Properties predicted by machine learning for known or invented materials.

formula & theory & estimated E$_g$(second layer) [eV] \\
\hline
GaAs/CdMgSe (Cd content 50%) heterojunction, strained to InAs (110) & ML-HSE06 + spin-orbit coupling & 2.25 \\